Output of a DFT surrogate:

BeAl7 [Fm-3m, no. 225] / ML-DFT (r2SCAN) / shear modulus G: 44 GPa
non-crystalline B91In9 / ML-DFT (r2SCAN) (remark: a learned potential made the glass; the modulus is about 15% above a fully relaxed glass's) / E-modulus: 186 GPa
β-Al1.5In0.5O3/β-AlIn0.25Ga0.75O3 on β-Al0.75In0.25GaO3(010) / an ML model of a dielectric-dependent hybrid + SOC (remark: this method failed a lab check) / CBO (second layer relative to the first layer): -0.2 eV
ordered Sb2S0.5Se2.5 [R3m, no. 160] / ML-hybrid DFT (HSE06) / estimated E_gap: 0.5 eV
cubic Ba3SnO(110)/hexagonal ZnO(0001)A Schottky contact / ML-r2SCAN+rVV10 with HSE06 band edges (remark: this method failed a lab check) / n-type SBH: 0.0 eV
Ca(001) on LaAlO3(10−14) (rhombohedral perovskite structure) / ML-r2SCAN+rVV10 with HSE06 band edges / n-type SBH: 0.6 eV
Na on top of In2AsP(001) / ML-DFT (r2SCAN) / interfacial energy: -0.8 J/m²
amorphous SiO2/HfO2 with an oxide layer of 75% Y and 25% Eu / ML-DFT (r2SCAN) (remark: a learned potential made the glass; this method failed a lab check; the HfO2 is largely crystalline) / threshold voltage shift: -0.41 V